Q: What does ML-DFT (r2SCAN) give for trigonal strontium ruthenium hydride (SrRu₂H₆) (P3m1, No. 156) (temperature: 300)?
A: The isotopically pure average lattice thermal conductivity at 300 K (r2SCAN, BTE) is 7 W/(m·K).

Task: estimate the ML-r2SCAN+U result for 4H-Mn₂SrBaO₆ (at 300 K).
Answer: isotopically pure κph 5 W/(m·K)

Task: estimate the ML-r2SCAN+rVV10 result for orthorhombic magnesium beryllium zinc arsenide (MgBe₂Zn₂As₆) (Pmc2₁, No. 26).
Answer: isotopically pure average lattice thermal conductivity at 300 K (r2SCAN, BTE) 6 W/(m·K)

Task: estimate the ML-DFT (r2SCAN) result for pyrochlore lutetium stannate (at 300 K).
Answer: isotopically pure κph 2.4 W/(m·K)

Task: estimate the ML-r2SCAN+U result for rhombohedral SrMn₃C₄O₁₂ (R3, No. 146) (at 300 K).
Answer: isotopically pure κph 1.8 W/(m·K)

Q: What does ML-DFT (r2SCAN) give for Ta8Sb11Ir11W (Cm) (at 300 K)?
A: The isotopically pure κph is 15 W/(m·K).

Q: What does ML-r2SCAN+rVV10 give for monoclinic FeSb₃O₆ (Cc, No. 9)?
A: The isotopically pure average lattice thermal conductivity at 300 K (r2SCAN, BTE) is 1.6 W/(m·K).

Task: estimate the ML-r2SCAN+rVV10 result for monoclinic Nb₃SBr₇ (Cm, No. 8) (at 300 K).
Answer: isotopically pure κph 4 W/(m·K)